Estimated by a model fitted to DFT

When interstitially diffusing Zr in charge state +4 in garnet Y3Al5O12 is calculated with ML-HSE06, the activation energy for migration is 1.73 eV.
We ran ML-predicted r2SCAN on vacancy-mediated Cr_C (V_C partner) with charge 0 in 4H-SiC and found that its migration barrier is 5.29 eV.
When Ge_i [+2] in zinc-blende ZnTe is calculated with surrogate HSE06, the migration enthalpy is 0.88 eV.
We ran ML-estimated r2SCAN on interstitially diffusing O with charge 0 in MoS2 [P63/mmc] (bulk 2H) and found that its kinetic barrier to long-range diffusion is 1.28 eV.
We ran estimated r2SCAN on P interstitial, q = +1 in GeO2 [P3121] (α-quartz) and found that its migration energy is 1.33 eV.
When Sn(Ge) diffusing via V(Ge) in charge state 0 in germanium is calculated with ML-r2SCAN, the hopping barrier for long-range diffusion is 1.09 eV.
When the interstitial F atom [+1] in θ-Al2O3 is calculated with ML-r2SCAN, the migration energy is 1.33 eV.
When Cu on the N site paired with a N vacancy in rock-salt ZrN is calculated with ML-estimated r2SCAN, the long-range migration barrier is 3.79 eV.
When substitutional Mn on the Zn sublattice diffusing with a Zn vacancy [0] in zinc-blende ZnSe is calculated with ML-estimated r2SCAN, the rate-limiting migration barrier is 1.56 eV.
When diffusing Li interstitials in charge state +1 in ZnS (zinc-blende) is calculated with estimated r2SCAN, the activation energy for migration is 0.59 eV.
When Si on O moving with a neighbouring V_O in charge state -2 in ZrO2 (tetragonal) is calculated with ML-predicted r2SCAN, the diffusion barrier is 3.1 eV.
When Bi atom at an interstitial site carrying total charge +3 in In2O3 (bixbyite) is calculated with ML-estimated r2SCAN, the activation energy for migration is 1.63 eV.